Formula	Space group	Case	Functional	Remark	Result
Ag4SiO4	P42/n, No. 86	at 300 K	ML-r²SCAN	-	κL (isotopically pure) 1.08 W/(m K)
Sr-terminated SrZrO3(101) covered by Tl(0001)	-	-	ML-r2SCAN+rVV10 with HSE06 band edges	-	electron Schottky barrier 2.11 eV
LaYInAg	P4mm, No. 99	-	ML-r²SCAN	-	estimated energy gap 0.00 eV
Hg2Ti2As3P	C2	Nb on Ti's site	ML-DD-RSH-CAM	further charges may be stable	charge-state transition level (0/+) referenced to the VBM 0.68 eV